Approximate values: calculated results with some random noise added.

The metastable (0/−) CTL below the CBM obtained with approximate HSE06 for a Si monovacancy in α-quartz silicon(IV) oxide (P3221, no. 154) is 3.3 eV.
If you need the formation energy of a vacancy for the Ta–vacancy pair moving on the Al sublattice in aluminium (Fm-3m, no. 225, fcc), approximate r2SCAN gives about 0.55 eV.
The segregation energy E_seg from the Si0.25Ge0.75 interior that approximate r2SCAN assigns to As in place of Ge or Si at the interface of Ge on Si0.25Ge0.75(001) (1.59×10¹⁴ per cm²) (remark: the alloy is an ordered stand-in) is 0.06 eV.
The valence band step from MgS0.875Se0.125 to Ge for Ge/MgS0.875Se0.125 on Ge(110), according to approximate HSE06+SOC, is about 3.27 eV.
The value we adopt for the approximate HSE06 metastable (+/0) CTL below the CBM of an oxygen–scandium divacancy in cubic scandium sesquioxide (Ia-3, no. 206) is about 4.55 eV.
For a system consisting of a S-for-N substitution neighboring an Y-for-Al substitution in wurtzite aluminium nitride, the approximate PBE0 E_bind (isolated defects minus complex) for S_N⁰ + Y_Al⁰ → (S_N-Y_Al)⁰ is 0.55 eV.
Applied to crystalline HfTi on amorphous ZrO2, with 2 interfacial O atoms per nm² (remark: a learned potential made the glass), approximate r2SCAN gives the unrelaxed work of adhesion as about 4.54 J/m2.
In this work, the segregation energy E_seg from the GaAs interior for Al0.25Ga0.75As on GaAs(001) with H incorporated interstitially at the interface (0.78×10¹⁴/cm²) at the approximate r2SCAN level is about 0.0 eV.
When α-CdP2(100) grown on orthorhombic InGaN2(010) [wurtzite (10-10)] is treated with approximate r2SCAN+rVV10 with HSE06 band edges, the conduction band step from InGaN2 to CdP2 is 1.15 eV.
At the approximate HSE06 level, the E_bind (isolated defects minus complex) for Cl_Te⁺ + V_Cd²⁻ → (Cl_Te-V_Cd)⁻ for a Cl-for-Te substitution neighboring a Cd monovacancy in zinc-blende cadmium(II) telluride (F-43m, no. 216) is 1.10 eV.
The entry for diffusion of interstitial Au in indium gallium arsenide (InGaAs2) (P-4m2, no. 115, ordered zinc-blende, q = +1) records the approximate r2SCAN ΔEm for migration in the (0 0 1) plane as about 0.57 eV.
In the case of the Si0.75Ge0.25/Si(001) heterostructure with an interfacial Ge or Si atom replaced by Bi (1.69×10¹⁴/cm²) (remark: the alloy is an ordered stand-in), the energy at the substitutional site in the second Si atomic layer relative to the main interface site from approximate r2SCAN is 0.1 eV.
Property: formation energy of a vacancy; system: Re migration by the vacancy mechanism in Mo (Im-3m, bcc, on Mo's site, paired with a vacancy of Mo); approximate r2SCAN value: about 3.50 eV.
